Machine-learning estimates, not calculations

bixbyite In2O3, complex of Y occupying one In site and a single Mo atom replacing In at nearest-neighbour separation
functional: ML-HSE06
energy lowering upon pairing, Mo_In(+1) + Y_In(0) → Mo_In–Y_In(+1): 0.05 eV

wurtzite ZnO, substitutional silver on the zinc sublattice next to a Sr_Zn substitution
functional: ML-estimated HSE06
energy gain upon Ag_Zn(-1) + Sr_Zn(0) → Ag_Zn–Sr_Zn(-1): 0.04 eV